formula  symmetry  functional  effective mass of a hole (m*h) [m_e]
K9La3SbTe16Y3  I-4m2  ML-r2SCAN+rVV10  0.92
InLaS2  R-3m  ML-r2SCAN+rVV10  0.39
In3O13Rb5  P2_1/m  ML-r²SCAN  15.8
Cs2NdCl5  Pnma  ML-r2SCAN+rVV10  6.8
Cs4IF3  Cmmm  ML-r2SCAN+rVV10  2.75
MgO3Se  Pnma  ML-r2SCAN+U  2.40
CaPSb  C2  ML-r²SCAN  0.44
CoO3Sm perovskite  -  ML-r2SCAN+U  5.2
O6TlWY  P6_3/mcm  ML-r²SCAN  2.63
ordered Ge0.125Si0.875C  R3m  ML-r²SCAN  0.87
Fe2PdS4  P2_1/c  ML-r2SCAN+rVV10  2.41
AlNa3O3  Cc  ML-r2SCAN+U  14.1
Y3Sb5O12  I-43m  ML-r²SCAN  6.2
CrCuP2S6  R3  ML-r2SCAN+rVV10  2.66
MgTi(PO4)2  P-1  ML-r2SCAN+U  4.4
Ag2CdGeS4  I-42m  ML-r2SCAN+rVV10  0.98
Li3O2S2Ta  Fmm2  ML-r2SCAN+rVV10  1.04
O7SeSr4  F-43m  ML-r²SCAN  3.09
CrO6RbU  P2_1/c  ML-r2SCAN+U  28.1
GeInO7ScSn  P-1  ML-r²SCAN  4.0
LiFe2Cr3O8  R3m  ML-r2SCAN+U  5.1
AgBaI3  C2/m  ML-r2SCAN+rVV10  1.52
Cl2S3Zn4  Cmc2_1  ML-r2SCAN+rVV10  1.23
H12N14O10Pb2S2  P2_1/c  ML-r2SCAN+rVV10  5.8